Rough figures, taken from calculations and perturbed at random.

If you need the energy barrier for migration along [0 0 1] for vacancy-assisted diffusion of substitutional C on O sites in polar orthorhombic HfO2 (Pca2_1, q=-2), approximate r2SCAN gives about 3.26 eV.
Estimated total energy with the impurity replacing Si in the interior of Si minus that with it at the main interface site for Tl substituting for Ge or Si at the Si0.5Ge0.5/Si(111) heterointerface (1.95×10¹⁴/cm²) (remark: the alloy is an ordered stand-in) (approximate HSE06): about 0.23 eV.
With exchange and correlation described by approximate HSE06 + spin-orbit coupling, the ΔEc (second layer relative to the first layer) for the AlAs1−xPx (x = 0.0625)/GaAs heterojunction (substrate: GaAs(001)) is about -0.09 eV.
Approximate HSE06 predicts the acceptor ionization energy (0/-) for the H–W complex (H(i)–W(Hf)) in monoclinic HfO2 (P2_1/c) to be 4.40 eV.
Based on approximate r²SCAN+rVV10, the work of separation for bilayer Cu3Te2O6Br2 is estimated at about 0.46 J m-2.
